Estimates, from a fitted model

# ML-estimated elastic constant C13 [GPa]; ML-estimated linear expansion coefficient [ppm/°C]; ML-estimated thermal conductivity [W/(m K)]; ML-estimated Debye temperature [kelvins]
Y0.4Er0.6 23.0, 11, 9.7, 195
Sn<sub>0.95</sub>Hg<sub>0.05</sub>O<sub>2</sub> 153, 4.0, 46.4, 515
Al<sub>0.5</sub>Sc<sub>0.5</sub>N 122, 6.3, 14.5, 774
P6/mmm Sc<sub>0.9</sub>Ir<sub>0.1</sub>B<sub>1.97</sub> 82, 7.5, 54, 937
La<sub>0.98</sub>Zr<sub>0.02</sub> 13.2, 6.9, 9.3, 143
Ga<sub>4</sub>I<sub>9</sub> 7.1, 27, 1.29, 114
Se<sub>0.6</sub>O<sub>0.4</sub> 9.4, 30, 2.46, 175
Li<sub>0.6</sub>Pd<sub>0.4</sub> 42.7, 23, 119, 290
ErGa<sub>1.2525</sub>Si<sub>0.4175</sub> 52, 13, 13.4, 323
FeCoCl4 12.3, 19, 2.29, 215
Er0.97Tm0.03 23.3, 12, 9.5, 189
I4/mcm RbP<sub>3</sub> 9.4, 31, 1.89, 191
Bi0.85P0.15 27.1, 14, 8.2, 126
SnRh<sub>3</sub> 173, 11, 21.2, 314
Os<sub>2</sub>EuO<sub>2</sub> 114, 7.2, 7.2, 282
SmVTe<sub>4</sub>CuSe 23.0, 15, 0.93, 175